These calculated values have been blurred a little, so none is exact.

Turning to a CsAu (110)/NdPdBi (110) stack (remark: 4f levels left out), the approximate r2SCAN+rVV10 with HSE06 band edges conduction band offset E$_c$(CsAu) − E$_c$(NdPdBi) amounts to -0.50 eV.
The approximate r2SCAN data give the energy on the substitutional site in the first atomic layer of Si relative to the main interface site for Ga replacing Ge or Si at the interface between Si$_{0.75}$Ge$_{0.25}$ and the Si(001) substrate (incorporated dose: 1.69x10^14 at/cm2) (remark: the alloy is an ordered stand-in) as 0.1 eV.
Approximate r2SCAN predicts the conduction band offset E$_c$(Si$_{0.5}$Ge$_{0.5}$) − E$_c$(Si) for the interface between the Si$_{0.5}$Ge$_{0.5}$ film and the Si(110) substrate (remark: the alloy is an ordered stand-in) to be 0.06 eV.
Applied to sample 3 of the contact of amorphous Pt$_{0.50}$Si$_{0.50}$ on silicon with Si replaced by In at plane 3, site 1 (4 Si neighbours), approximate HSE06 + spin-orbit coupling gives the change in electron barrier height (ΔΦ$_B$,n) as about 0.0 eV.
Here the (+1/0) level's depth below the conduction band minimum for a substitutional Sn dopant paired with interstitial Fe (Sn$_{Si}$–Fe$_{i}$) in Si (elemental silicon) is given by approximate HSE06 as about 0.69 eV.
The approximate r2SCAN migration barrier E$_m$ in the [0 0 1] direction for interstitial Co (Co$_{i}$) diffusion in polar orthorhombic hafnium(IV) oxide (neutral, unpaired electrons: 1) is 1.63 eV.
In the approximate r2SCAN+rVV10 with HSE06 band edges description of the 2D heterostructure WTe$_2$/Mo$_{0.25}$W$_{0.75}$Se$_2$, the conduction band offset E$_c$(WTe$_2$) − E$_c$(Mo$_{0.25}$W$_{0.75}$Se$_2$) is -0.09 eV.
If you need the conduction band offset E$_c$(In$_{0.5625}$Ga$_{0.4375}$As$_{0.75}$P$_{0.25}$) − E$_c$(In$_{0.4375}$Ga$_{0.5625}$As) for the In$_{0.4375}$Ga$_{0.5625}$As–In$_{0.5625}$Ga$_{0.4375}$As$_{0.75}$P$_{0.25}$ heterointerface, coherently strained to (110)-oriented GaAs, approximate HSE06 + spin-orbit coupling gives about 0.11 eV.
The average segregation energy per defect for the Ru (10-15) grain boundary with S at interstitial site 1, according to approximate LDA (VASP, on a learned potential's structure), is -1.92 eV.
Turning to a P atom occupying a Te lattice site paired with interstitial H (P$_{Te}$–H$_{i}$) in ZnTe (zinc telluride), the approximate HSE06 E$_{bind}$ (positive means attraction) for neutral defects amounts to about 2.39 eV.
For LaPb$_3$ (100) on top of MgTa$_2$O$_6$ (101) (remark: this method failed a lab check: a barrier's change between two metals on one substrate), the electron injection barrier expected from approximate r2SCAN+rVV10 with HSE06 band edges is about 0.46 eV.
The approximate r2SCAN (VASP, relaxed) result for the change in electron barrier height (ΔΦ$_B$,n) of wide model 9 of the a-Ti$_{0.50}$Si$_{0.50}$/Si interface with In_Si in plane 4 (site 8, 4 Si in the first shell) is about 0.2 eV.
System: a Σ11(113) GB in Rh with interstitial H at site 1; functional: approximate r2SCAN (VASP, on a learned potential's structure, coarse mesh); average segregation energy per defect: -0.10 eV.
Method: approximate HSE06 + spin-orbit coupling; property: conduction band offset E$_c$(Ge$_{0.96875}$Sn$_{0.03125}$) − E$_c$(MgS); structure: the MgS–Ge$_{0.96875}$Sn$_{0.03125}$ heterointerface, coherently strained to (110)-oriented GaAs (remark: this method failed a lab check: barrier for electrons); value: -0.5 eV.
